# Predictions of a model fitted to DFT for real and hypothetical materials

formula, symmetry, system, functional, remark, result
KGaO2, R-3m, -, ML-HSE06 hybrid DFT, -, predicted band gap 4.89 eV
amorphous Ta52Zn30Zr18 oxide, -, -, ML-r2SCAN+rVV10, a learned potential made the glass, formation energy -2.87 eV/atom
Ti5Ga3C, P63/mcm, (10-12) surface, ML-r2SCAN meta-GGA, -, surface energy 2.11 J/m2
TaZr2B4, Immm, (015) surface, ML-r2SCAN meta-GGA, -, work function 3.87 eV
ZrFeCuAl, F-43m, -, ML-HSE06 hybrid DFT, -, predicted band gap 0.00 eV
"non-crystalline SiMgOxNy (Si:Mg = 62:38, O:N = 82:18)", -, -, ML-r2SCAN meta-GGA, a learned potential made the glass, formation energy -2.55 eV/atom
amorphous Sb10Si29Se61, -, -, ML-r2SCAN+rVV10, a learned potential made the glass, density 3.64 g/cm³
413 MAX phase AlTi4N3 (0001)/tetragonal NiSi3P4 (100) stack, -, -, ML-r2SCAN+rVV10 with HSE06 band edges, this method failed a lab check, electron barrier 0.53 eV
AgBe2ScO4, P-3m1, temperature: 300, ML-r2SCAN meta-GGA, -, mean lattice thermal conductivity with one isotope of each element at 300 K by the Boltzmann equation in r2SCAN 30.5 W/(m K)
Cu48GaSn15, Fmm2, -, ML-r2SCAN meta-GGA, -, shear modulus 47.3 GPa
K4LiTl3Cu3PdCl12, P-1, -, ML-r2SCAN+rVV10, -, hole mass 4.1 m_e
"junction between LaScO3 and PbTiO3, coherently strained to (001)-oriented KNbO3", -, -, an ML model of a dielectric-dependent hybrid + spin-orbit coupling, this method failed a lab check, hole barrier from the first layer into the second -1.10 eV
Lu4CdS7, I-4, -, ML-r2SCAN meta-GGA, -, electronic permittivity 6.53
non-crystalline B47N7Ta4W42, -, -, ML-r2SCAN meta-GGA, a learned potential made the glass; the modulus is about 15% above a fully relaxed glass's, Young's modulus 293 GPa
Mg2Ta2Mo3Cl3O13, P1, -, ML-r2SCAN meta-GGA, -, static dielectric constant 15.0
HfCuAuZn, F-43m, -, ML-r2SCAN meta-GGA, -, plasma frequency 4.94 eV
KLi4Pa6NbSi4O28, P1, -, ML-r2SCAN meta-GGA, -, bulk modulus 88 GPa
orthorhombic Bi2O2S (021) on rhombohedral SbI3 (10-11), -, -, ML-r2SCAN+rVV10 with HSE06 band edges, -, valence offset (film less substrate) 0.14 eV
BaAl(BS3)F2, P-62c, "Al vacancy, in the growth that favours it most", ML-r2SCAN with HSE06 band edges, further charges may be stable, formation energy with Fermi level in mid gap 2.21 eV
Ni4Zn3Al, P4/mmm, -, ML-r2SCAN meta-GGA, -, predicted band gap 0.00 eV
R3m MoS2(0001) on P63/mcm Hf5Ge3(0001), -, -, ML-r2SCAN+rVV10, this method failed a lab check, work of separation 2.10 J/m²
Sr3AsO4N, P-1, -, ML-HSE06 hybrid DFT, -, predicted band gap 4.13 eV
Ca2RhTaO6, I4/m, -, ML-r2SCAN+U, -, formation energy -2.81 eV/atom
Y3Zr3WP2, P-62m, -, ML-r2SCAN meta-GGA, -, plasma frequency 2.16 eV